Surrogate-model predictions

When Mg at a site normally held by Al and substitutional Li on the Al site on neighbouring sites in sapphire (Al2O3) is calculated with surrogate HSE06 (remark: shallow levels aren't counted), the transition level above valence band (0/-1) is 1.17 eV.
When N substituting for O as a nearest neighbour of the Hf_i defect in HfO2 (Pca21) is calculated with surrogate HSE06 (remark: shallow levels aren't counted), the transition level above valence band (+1/-1) is 4.87 eV.
We ran ML-predicted HSE06 on the Cu_Ge-Mg_Ge pair in alpha-quartz GeO2 (P3121) (remark: shallow levels aren't counted) and found that its position of the +1/0 level above the VBM is 1.01 eV.
We ran surrogate HSE06 on S on O's site next to interstitial C in bixbyite Y2O3 (remark: shallow levels aren't counted) and found that its +8/+6 level, VBM-referenced is 0.19 eV.